amorphous As56Si12Se32 was studied in an ML model of a learned potential, where its mass density ρm equals 3.98 g/cm^3.